Compound	Space group	Method	Highest longitudinal-optic mode frequency at the Brillouin zone centre [cm^-1]
InAs₃O₉	#9	ML-r2SCAN	1017
Mg₅Al₆O₁₄	#146	ML-r2SCAN	844
Li₂ZnP₂O₇	#74	ML-r2SCAN	1237
Sr6ScGa(BO3)6	R-3	ML-r2SCAN	1367
Bi₃MoO₇	#19	ML-r2SCAN+U	798
Li₃ScBi₂	#14	ML-r2SCAN	350
SiCl₂	#15	ML-r2SCAN+rVV10	552
K2NaCoF6	Immm	ML-r2SCAN+U	586
Na₄CuGeF₈	#14	ML-r2SCAN	543
ScSbTe₃	#11	ML-r2SCAN+rVV10	250
C13H14FIN2	P-1	ML-r2SCAN+rVV10	3349
C₁₀H₁₈OS₄	#4	ML-r2SCAN+rVV10	3190
Sr₃(BS₃)P	#194	ML-r2SCAN	910
Cs₃AlO₃	#12	ML-r2SCAN	762
Sr2Cu3O8	P-1	ML-r2SCAN+U	827
PrSbO4	I41/a	ML-r2SCAN	760
Sr₄GeO₆	#167	ML-r2SCAN	590
PbWO₄	#14	ML-r2SCAN	911
B22P3S4	P-3m1	ML-r2SCAN	1137
ordered Al₀.₆Ga₀.₄CdAgS₃	#160	ML-r2SCAN	494
K₂TiSi₆O₁₅	#2	ML-r2SCAN	1245
CoVO₄	#12	ML-r2SCAN+U	995
Fe₂TeO₆	#58	ML-r2SCAN	752
CuHF₃	#7	ML-r2SCAN+rVV10	2790
MgSb2F8	C2/m	ML-r2SCAN+rVV10	612
La₂O₂(CN₂)	#164	ML-r2SCAN	2206
CsGaBr₄	#52	ML-r2SCAN+rVV10	293
CuB₄O₇	#6	ML-r2SCAN+U	1386
GaMn2O4	Imma	ML-r2SCAN+U	661
RbSnPCl4O7	P21/m	ML-r2SCAN	1198
ordered Zn₀.₅Cd₀.₅Se₀.₅S₀.₅	#160	ML-r2SCAN+rVV10	316
Na₄SiS₄	#2	ML-r2SCAN	553